ML estimates (not simulated directly)

Task: estimate the ML model of a learned potential result for Si₀.₈₆Y₀.₁₄O₁.₉₃ glass.
Answer: mass density 2.5 g/cm3

Q: What does an ML model of a learned potential give for Si₀.₆La₀.₂₇Al₀.₁₃O₁.₈ glass?
A: The mass density is 3.5 g/cm3.

Task: estimate the ML model of a learned potential result for As₂₉Ge₄₁Se₃₀ glass.
Answer: mass density 4.7 g/cm3

Task: estimate the ML model of a learned potential result for Ga₁₅Ge₄₃S₄₂ glass.
Answer: mass density 3.9 g/cm3